# ML estimates for possibly hypothetical materials (not first-principles results)

Task: estimate the ML-hybrid DFT (HSE06) result for K2Li3Sc3SiS9 in P3m1, no. 156.
Answer: predicted electronic band gap 2.33 eV

Task: estimate the ML-r²SCAN+rVV10 with HSE06 band edges result for the monoclinic ScNbO4(110)/cubic CaTe(100) interface.
Answer: valence band offset ΔE_v (positive if lower in CaTe) -3.84 eV

Task: estimate the ML-DFT (r2SCAN) result for the a-ZrO2–crystalline MoReC2 interface, with 4.5 O/nm² at the interface (remark: a learned potential made the glass).
Answer: unrelaxed W_ad 3.08 J m⁻²

Task: estimate the ML-r²SCAN+rVV10 with HSE06 band edges result for the α-CaF2(110)/orthorhombic ZnGeN2(010) interface, lattice match 2.
Answer: valence band offset ΔE_v (positive if lower in ZnGeN2) -3.84 eV

Task: estimate the ML-r²SCAN+rVV10 result for amorphous Al68P32 oxide (remark: a learned potential made the glass).
Answer: formation energy -2.94 eV atom⁻¹

Task: estimate the ML-DFT (r2SCAN) result for HfRu in Cmcm, no. 63.
Answer: plasma frequency ω_p 3.51 eV

Task: estimate the ML-DFT (r2SCAN) result for Sr2Pd6ZnAs in C2/m, no. 12.
Answer: plasma frequency ω_p 2.94 eV

Q: What does ML-hybrid DFT (HSE06) give for Tl2S3 in Cc, no. 9?
A: The predicted electronic band gap is 1.47 eV.